Estimates, from a fitted model

Columns: ML-estimated forbidden gap [electronvolts]; ML-estimated Debye temperature Θ_D [kelvins]; ML-estimated volume per atom [Å³/atom]; ML-estimated bulk modulus B [gigapascals]; ML-estimated coefficient of thermal conductivity [W/(m K)]
B$_{11}$H$_4$S$_3$ 3.4 470 11.4 32 11.9
Rb2YZn4AsO5 2.1 320 16.3 73 1.77
Cd$_{0.14}$Ca$_{0.86}$O 5.3 560 13.7 120 5.6
EuB$_{66}$ 1.2 1100 7.8 200 44.8
Cd3CoN6 1.8 310 14.1 90 5.2
Mg$_2$AgAlS$_4$ 3.5 310 22 64 1.39
SbS$_{0.25}$ClO$_{0.75}$ 2.8 200 22 24 1.15
Bi$_3$Ba$_{10}$Br$_3$O$_{13}$ 3.2 210 23 45 0.96